crystal & space group & functional & maximum phonon gap [cm⁻¹] \\
\hline
Fe5Ir2 & I4/mmm & ML-r2SCAN & 0 \\
SrIn$_6$WO$_{12}$ & P-1 & ML-r2SCAN+U & 17 \\
KAl$_2$O$_2$N & C2/c & ML-r2SCAN & 17 \\
Sr$_2$ZnO$_3$ & Pmmn & ML-r2SCAN+U & 10 \\
La3Ga3Bi5Ir2O26 & P-1 & ML-r2SCAN & 15 \\
NbPt$_3$ & P6$_3$/mmc & ML-r2SCAN & 0 \\
Bi2Mo3O12 & C2/c & ML-r2SCAN & 136 \\
BaCu$_2$As$_2$Rh$_4$ & I4/mmm & ML-r2SCAN & 8 \\
C$_9$H$_{17}$NO$_3$ & P2$_1$ & ML-r2SCAN & 1193 \\
Ba3BeSiAs15P & P-1 & ML-r2SCAN & 113 \\
Li$_3$PaO$_4$ & I4/mmm & ML-r2SCAN+U & 3 \\
Ba$_4$V$_3$AgF$_{18}$ & I4$_1$/amd & ML-r2SCAN+U & 47 \\